Estimates from a network trained on simulations for known or invented materials:

bilayer CdCl2 (group 166) was studied in ML-r2SCAN+rVV10 (remark: this method failed a lab check), where its interlayer separation energy equals 0.181 J/m2.

Within ML-r2SCAN+rVV10, bilayer Ta2GaSe2 (remark: this method failed a lab check) is found to have an interlayer separation energy of 0.387 J/m2.

bilayer Ge3SiTe6 was studied in ML-r2SCAN+rVV10 (remark: this method failed a lab check), where its interlayer separation energy equals 0.300 J/m2.

Within ML-r2SCAN+rVV10, a stack of two Ti2NbTe2 monolayers (remark: this method failed a lab check) is found to have an interlayer separation energy of 0.399 J/m2.